Estimates, from a fitted model

# ML-estimated bulk modulus B [GPa]
AuAg₂PO₅ is 69
Co0.06Ir0.94O2 is 290
Cd3Hg2Br10 is 19
TaCr₂AsO₈ is 160
Ge₀.₉₉Ga₀.₀₁Te is 37
MnC₂Se₂O₂ is 23
BaNdP₃O₁₀ is 71
Rb₂SeF₆ is 18
TbCd₂Os₂ (I4/mmm) is 120
TiTaAlC is 190
YbCd₂P₂ is 67
potassium hexahydridoaluminate (R3̄) is 22
AuGeIn5 is 55
GdScBiHO₄ is 100
Ag0.61Mg0.39 is 72
Tl₀.₈B₁.₂Te₃ is 21
SrCu(SiO3)2 is 80
Rh(BF₄)₂ is 18
Mn₂Mo₃N is 240
Ni₇₁Si₂₉ is 200
Ho₇Rh₃ is 68
Zn(ClO₃)₂ is 21
NdCu2B2 is 130
VNbW is 240